Surrogate-model predictions

{"formula": "CoSn2(101) on TaC(100)", "xc": "ML-estimated r2SCAN+rVV10", "work of separation [J/m2]": 1.44}
{"formula": "TbMg(100) on Nb3Pt(100)", "xc": "ML-estimated r2SCAN+rVV10", "work of separation [J/m2]": 3.45}
{"formula": "VH2(110) on hexagonal Si3N4(11-20)", "xc": "ML-estimated r2SCAN+rVV10", "remark": "this method failed a lab check: work of separation", "work of separation [J/m2]": 2.62}
{"formula": "YZn(100) on Ba3As14(011)", "xc": "ML-estimated r2SCAN+rVV10", "remark": "this method failed a lab check: work of separation", "work of separation [J/m2]": 1.63}
{"formula": "HgIn(01-12) on NaH(100)", "xc": "ML-estimated r2SCAN+rVV10", "remark": "this method failed a lab check: work of separation", "work of separation [J/m2]": 0.46}
{"formula": "FeCo(110) on OsAl2(110)", "xc": "ML-estimated r2SCAN+rVV10", "remark": "this method failed a lab check: work of separation", "work of separation [J/m2]": 3.87}
{"formula": "VIr3(111) on ThOS(001)", "xc": "ML-estimated r2SCAN+rVV10", "remark": "this method failed a lab check: work of separation", "work of separation [J/m2]": 1.99}
{"formula": "FePt(101) on CuGaO2(11-20)", "xc": "ML-estimated r2SCAN+rVV10", "remark": "this method failed a lab check: work of separation", "work of separation [J/m2]": 1.5}
{"formula": "LaRu2(111) on ZnSb2O6(101)", "xc": "ML-estimated r2SCAN+rVV10", "remark": "this method failed a lab check: work of separation", "work of separation [J/m2]": 3.02}
{"formula": "Ta2Si(101) on Zr5Si3(10-11)", "xc": "ML-estimated r2SCAN+rVV10", "work of separation [J/m2]": 4.21}
{"formula": "monoclinic BiVO4(010) on K2PdCl4(001)", "xc": "ML-estimated r2SCAN+rVV10", "work of separation [J/m2]": 0.23}
{"formula": "Cmmm BiTi8O7(010) on P21 Te2O5(100)", "xc": "ML-estimated r2SCAN+rVV10", "remark": "this method failed a lab check: work of separation", "work of separation [J/m2]": 3.03}
{"formula": "Ta2Ni(110) on Er(0001)", "xc": "ML-estimated r2SCAN+rVV10", "work of separation [J/m2]": 3.88}
{"formula": "ScSi(010) on RuAs2(001)", "xc": "ML-estimated r2SCAN+rVV10", "remark": "this method failed a lab check: work of separation", "work of separation [J/m2]": 2.55}
{"formula": "HfB2(10-11) on SrTiO3(110)", "xc": "ML-estimated r2SCAN+rVV10", "remark": "this method failed a lab check: work of separation", "work of separation [J/m2]": 1.78}
{"formula": "C2/m ZnV2O6(10-1) on F-43m NdPdBi(110)", "xc": "ML-estimated r2SCAN+rVV10", "work of separation [J/m2]": 1.52}
{"formula": "Pd-terminated delafossite-structured PdCoO2(0001)–Co(0001) interface", "xc": "ML-estimated r2SCAN+rVV10", "remark": "this method has passed no lab check, and failed one on pairs that react", "work of separation [J/m2]": 4.91}
{"formula": "trigonal Si3N4(10-10) on PrScO3(001)", "xc": "ML-estimated r2SCAN+rVV10", "work of separation [J/m2]": 3.03}
{"formula": "Pm-3m BaMoO3(100) on R-3m RbLaSe2(10-14)", "xc": "ML-estimated r2SCAN+rVV10", "remark": "this method failed a lab check: work of separation", "work of separation [J/m2]": 1.02}
{"formula": "SmRh(100) on InP(110)", "xc": "ML-estimated r2SCAN+rVV10", "remark": "this method failed a lab check: work of separation", "work of separation [J/m2]": 2.83}
{"formula": "Mo3Ga(110) on Fe(110)", "xc": "ML-estimated r2SCAN+rVV10", "work of separation [J/m2]": 4.92}
{"formula": "ZnO(11-20) on BiNbO4(100)", "xc": "ML-estimated r2SCAN+rVV10", "work of separation [J/m2]": 1.48}
{"formula": "Ni3N(11-21) on Mo(100)", "xc": "ML-estimated r2SCAN+rVV10", "work of separation [J/m2]": 4.63}
{"formula": "hexagonal MoS2(0001) on AlSb(111)B", "xc": "ML-estimated r2SCAN+rVV10", "work of separation [J/m2]": 0.26}